Machine-learning estimates, not calculations

Compound	Method	Remark	Work of separation [J/m²]
YRh₂(110) on NdAlO₃(112̄0)	estimated r2SCAN+rVV10	this method failed a lab check: work of separation	1.95
Pnma PbCl2(100) on I41/amd ZrSiO4(110)	estimated r2SCAN+rVV10	-	0.59
IrSi(010) on NbP(101)	estimated r2SCAN+rVV10	-	3.48
Pt(110) on YScO₃(001)	estimated r2SCAN+rVV10	this method failed a lab check: work of separation	2.1
Cr(100) on ScPd₃(111)	estimated r2SCAN+rVV10	-	2.97
ThP(100) on CuAu₃(110)	estimated r2SCAN+rVV10	-	2.06
YSe(100) on IrSi(101)	estimated r2SCAN+rVV10	-	2.41
HfB₂(112̄0) on Sr₃BiN(100)	estimated r2SCAN+rVV10	this method failed a lab check: work of separation	2.17
Zr₂Se(010) on Mo₂C(101)	estimated r2SCAN+rVV10	-	3.84
La(111) bonded to Sr-terminated SrZrO₃(010) (orthorhombic perovskite structure)	estimated r2SCAN+rVV10	this method failed a lab check: a work of adhesion's change between two substrates	1.3
tetragonal YSi₂(101) on Sc₅Ge₃(101̄0)	estimated r2SCAN+rVV10	-	2.48
Tl(101̄1) on Ni₃P(110)	estimated r2SCAN+rVV10	-	1.59
VN(100) on Fe₃Al(111)	estimated r2SCAN+rVV10	-	3.02
Al(111) on TaMoN(001)	estimated r2SCAN+rVV10	-	1.5
Pm-3m TiIr3(100) on R-3m PdCoO2(0001)	estimated r2SCAN+rVV10	-	5.64
V₂C(110) on VNi₃(001)	estimated r2SCAN+rVV10	-	4.98